We used a machine-learned model to estimate what the named method would give for every value below; these are not calculations or measurements. Some random noise has been added.

ML-estimated r²SCAN+rVV10 predicts the relaxed work of separation for O-terminated PdCoO₂(0001) coated with Fe(110), with N at a dose of 2.9e14 cm^-2 at the boundary (remark: this method has passed no lab check, and failed one on pairs that react) to be about 3.5 J m-2.
ML-estimated r²SCAN | the interface between Ir(111) and KCl(001) containing 13.4 atoms of H per square nanometre (remark: not checked against measurements) | interfacial work of separation (both surfaces relaxed, impurity retained by the one that binds it more strongly) | 0.02 J m-2
System: a layer of W(110) on a substrate of Hf-terminated SrHfO₃(101) with Cl at 0.89 monolayer coverage sandwiched between them (remark: this method failed a lab check: a work of adhesion's change between two substrates); functional: ML-estimated r²SCAN+rVV10; work of separation (relaxed separated slabs minus the joined interface, per unit area, with the impurity on its preferred side): 0.5 J m-2.
The ML-estimated r²SCAN+rVV10 relaxed film-substrate work of separation for In(101) on TiN(110) with an amount of O equivalent to 1.12 ML between them (remark: this method has passed no lab check, and failed one on pairs that react) is 1.3 J m-2.
Note that the ML-estimated r²SCAN+rVV10 work of adhesion (energy per area to part the interface into relaxed surfaces, leaving the impurity where the energy is lower) for a film of NiAl(110) on ReB₂(10-10) with S at 0.56 monolayer coverage at the interface (remark: this method has passed no lab check, and failed one on pairs that react) is 0.63 J m-2.
The ML-estimated r²SCAN value of the film-substrate work of separation (including relaxation, with the impurity remaining on the surface where it is more stable) for the TiN(001)/Ti-terminated TiB₂(0001) junction incorporating a sheet density of 2.1e14 H atoms per cm² (remark: not checked against measurements) is 2.40 J m-2.
In the case of the Nb(110)/TiN(110) interface after the addition of P at a dose of 9.1e14 cm^-2 (remark: not checked against measurements), the separation energy per unit area (after relaxation, impurity kept on the side that minimizes the energy) from ML-estimated r²SCAN is 1.8 J m-2.
We report the ML-estimated r²SCAN+rVV10 relaxed interfacial work of separation for Al(111) on TaB(111) with P at 4.3 atoms per nm² trapped beneath the film (remark: this method has passed no lab check, and failed one on pairs that react) as 1.7 J m-2.
At the ML-estimated r²SCAN level, the interfacial work of separation for the Pt(001)/ZnO(10-10) junction incorporating O at an areal density of 10.7 nm^-2 (remark: not checked against measurements) is 0.9 J m-2.
Checked the ML-estimated r²SCAN+rVV10 relaxed work of adhesion for a film of Ru(0001) on MgO(110) with 9.6 S atoms per square nanometre at the interface (remark: this method failed a lab check: a work of adhesion's change between two substrates) and got 0.8 J m-2.
For the relaxed work of adhesion of a film of NiAl(110) on Ti-terminated TiB₂(0001) with 8.0 atoms of Al per square nanometre at the interface (remark: not checked against measurements), ML-estimated r²SCAN yields 2.6 J m-2.
The ML-estimated r²SCAN number for the relaxed separation work (lower of the values for leaving the impurity on the film or on the substrate) of the Al(111)/HfC(110) interface after the addition of 6.0 atoms/nm² of S (remark: not checked against measurements) is about 1.9 J m-2.
